Estimates, from a fitted model

# ML-estimated dielectric constant; ML-estimated melting point [K]; ML-estimated Debye temperature Θ_D [K]; ML-estimated fundamental gap [electronvolts]
Zr$_3$Ge$_2$Pb$_5$O$_{15}$: 98 1472 319 3.56
Na2FeGeO4: 7.5 1358 387 2.54
Ba2Mg0.94Zn0.06TeO6: 13.5 1981 450 3.84
N$_2$OSe$_2$: 6.7 428 177 2.53
GdTiSbO$_6$ [Pnma, #62]: 21.5 1934 473 3.44
RbAgN6: 5.7 518 197 3.91